Estimated by a model fitted to DFT

{"formula": "baddeleyite-type HfO2", "case": "(V_O + Ni_i) complex", "xc": "ML-estimated DFT-HSE06", "binding energy (energy released on pairing) for neutral defects [eV]": 1.09}
{"formula": "rhombohedral perovskite AlLaO3", "case": "(B_Al + Ti_La) complex", "xc": "ML-predicted DFT-HSE06", "binding energy (energy released on pairing) for B_Al[+] + Ti_La[+] → (B_Al-Ti_La)[2+] [eV]": 0.27}
{"formula": "α-quartz GeO2", "case": "(S_O + Sc_Ge) complex", "xc": "ML-DFT-HSE06", "binding energy (energy released on pairing) for S_O[+] + Sc_Ge[0] → (S_O-Sc_Ge)[+] [eV]": 2.26}
{"formula": "Si2N2O", "sg": "Cmc2_1, No. 36", "case": "(F_O + Na_i) complex", "xc": "ML-DFT-HSE06", "binding energy (energy released on pairing) for neutral defects [eV]": 4.1}
{"formula": "wurtzite GaN", "case": "(Li_Ga + Na_Ga) complex", "xc": "ML-DFT-HSE06", "binding energy (energy released on pairing) for Li_Ga[-] + Na_Ga[-] → (Li_Ga-Na_Ga)[2-] [eV]": 0.33}
{"formula": "indium gallium zinc oxide (InGaZnO4)", "sg": "P2/m, No. 10", "case": "(F_O + Nb_Zn) complex, modeled as an ordered alloy", "xc": "ML-predicted DFT-HSE06", "binding energy (energy released on pairing) for EF = Ev + Eg/2 [eV]": -1.02}
{"formula": "θ-Al2O3", "sg": "C2/m, No. 12", "case": "Sn replacing Al neighboring the vanadium interstitial", "xc": "surrogate DFT-HSE06", "binding energy (energy released on pairing) for Sn_Al[+] + vanadium_i[2+] → (Sn_Al-vanadium_i)[3+] [eV]": -1.12}
{"formula": "4H-SiC", "case": "(In_Si + N_C) complex", "xc": "surrogate DFT-HSE06", "binding energy (energy released on pairing) for In_Si[-] + N_C[+] → (In_Si-N_C)[0] [eV]": 1.14}